1. largely disordered IrPt on amorphous HfO2: ML-DFT-r2SCAN (remark: a learned potential made the glass) unrelaxed work of separation 1.6 J/m²